Machine-learning estimates, not calculations

According to estimated HSE06, the In-on-Ga substitution immediately neighbouring Mo at a site normally held by Ga in β-Ga2O3 (space group C2/m) has a reaction energy gain for In_Ga(0) + Mo_Ga(0) → In_Ga–Mo_Ga(0) of 0 eV.
At the ML-estimated r2SCAN level, Cr(i), q = +3 in 4H-SiC shows a migration barrier of 2.84 eV.
According to surrogate HSE06, substitutional aluminum on the silicon sublattice paired with iron substituting for hafnium in zircon-type HfSiO4 has a binding energy (positive if they attract) (Al_Si(0) + Fe_Hf(+1) → Al_Si–Fe_Hf(+1)) of 0.69 eV.
According to ML-HSE06, a nearest-neighbor pair of a Li interstitial and a K atom at an interstitial site in zinc-blende GaAs has a complex binding energy, K_i(+1) + Li_i(+1) → K_i–Li_i(+2) of -0.24 eV.